Estimated by a model fitted to DFT

formula  space group  system  method  remark  result
α-Al2O3  R-3c  P on Al's site next to interstitial O  estimated HSE06  shallow levels aren't counted  (−2/−4) thermodynamic transition level above the valence band edge 6.79 eV
zinc-blende Si₀.₅Ge₀.₅  -  nearest-neighbor V_Ge–Cuᵢ pair, modeled as an ordered alloy  estimated HSE06  -  E_bind (isolated defects minus complex) for (V_Ge-Cuᵢ)• formed from V_Ge× + Cuᵢ• 1.28 eV
HfO2  Pca21  N migration by the vacancy mechanism, polar orthorhombic, on O's site, paired with a vacancy of O, charge +3  ML-predicted r2SCAN  -  migration barrier 1.17 eV
C  Fd3̄m, #227  nearest-neighbor P_C–Coᵢ pair  estimated HSE06  -  E_bind (isolated defects minus complex) for neutral defects 1.89 eV